Machine-learning estimates, not calculations

Calculations on ErMg(111) (Pm-3m)/TaBO4(110) (I4_1/amd) with surrogate r2SCAN+rVV10 (remark: this method failed a lab check: work of separation) yield an ideal work of separation of 2.57 J/m^2.
Calculations on PaAs(100) (Fm-3m)/MgBe2N2(10-11) (P-3m1) with surrogate r2SCAN+rVV10 (remark: this method failed a lab check: work of separation) yield an ideal work of separation of 0.62 J/m^2.
With surrogate r2SCAN+rVV10, we obtain for LaRu2(100) (Fd-3m)/Po(100) (Pm-3m) an ideal work of separation of 2.21 J/m^2.
With surrogate r2SCAN+rVV10, we obtain for TiC(100) (Fm-3m)/Ag2BaGeS4(001) (I-42m) (remark: this method failed a lab check: work of separation) an ideal work of separation of 0.75 J/m^2.
With surrogate r2SCAN+rVV10, we obtain for Nb2B3(010) (Cmcm)/NbC(100) (Fm-3m) an ideal work of separation of 5.17 J/m^2.
Calculations on HfIr3(111) (Pm-3m)/MgO2H2(0001) (P-3m1) with surrogate r2SCAN+rVV10 (remark: this method failed a lab check: work of separation) yield an ideal work of separation of 0.86 J/m^2.
With surrogate r2SCAN+rVV10, we obtain for Y4C5(010) (Pbam)/Hf3Al3C5(0001) (P6_3/mmc) an ideal work of separation of 2.55 J/m^2.
Calculations on Re(0001) (P6_3/mmc)/TiSi2(111) (Fddd) with surrogate r2SCAN+rVV10 yield an ideal work of separation of 3.98 J/m^2.